Calculated results with some random noise added

According to approximate HSE06, O on N's site next to interstitial N in wurtzite GaN has a binding energy of the complex formed via O_N(+1) + N_i(-1) → O_N–N_i(0) of 1.6 eV.

At the approximate HSE06 level, a complex of a single S atom replacing C and Ti occupying one Si site at nearest-neighbour separation in 4H-SiC shows a neutral-state association energy of 1.49 eV.

At the approximate HSE06 level, the P_Si-V_Hf pair in hafnon, HfSiO4 (remark: P_Si–v_Hf can rearrange into a lower defect) shows a binding energy with pair and constituents neutral of 5.98 eV.

According to approximate HSE06, one Zr atom in place of a host Y atom next to Al on the Y sublattice in bixbyite Y2O3 has a binding energy for Al_Y(0) + Zr_Y(+1) → Al_Y–Zr_Y(+1) of 0.57 eV.

According to approximate HSE06, the nearest-neighbour configuration of Ba substituting for Hf and Lu at a site normally held by Hf in monoclinic HfO2 has a binding energy (positive if they attract) (Fermi level at mid-gap) of -0.4 eV.

At the approximate HSE06 level, a single O vacancy next to the V_O defect in C-type Sc2O3 shows a pair binding energy (v_O(+1) + v_O(+2) → v_O–v_O(+3)) of -0.37 eV.

At the approximate HSE06 level, Si substituting for B directly beside interstitial H in BN (F-43m) shows a binding energy evaluated at mid-gap of 0.03 eV.

According to approximate HSE06, Al occupying one Ga site next to one O atom in an interstitial position in InGaZnO4 (P2/m) (an ordered alloy) has a fixed-charge binding energy for Al_Ga(0) + O_i(-2) → Al_Ga–O_i(-2) of 0.03 eV.

At the approximate HSE06 level, a complex of an extra H atom between lattice sites and a single O interstitial at nearest-neighbour separation in monoclinic ZrO2 (P21/c) shows a complex binding energy, H_i(+1) + O_i(+1) → H_i–O_i(+2) of -0.14 eV.

At the approximate HSE06 level, the 1NN complex of the As vacancy with the O_As substitutional defect in cubic GaAs (remark: the host may rearrange around O_As–v_As(0); O_As–v_As can rearrange into a lower defect; v_As can rearrange into a lower defect) shows a binding energy of the neutral pair of 1.95 eV.

According to approximate HSE06, the As_Ge-Ga_Ge pair in diamond-cubic Ge (Fd-3m) has a pair binding energy for a Fermi level at the conduction band's bottom of 0.76 eV.

According to approximate HSE06, the nearest-neighbour configuration of S at a site normally held by N and a single Hf atom replacing Al in wurtzite AlN has a binding energy of the neutral pair of 1.15 eV.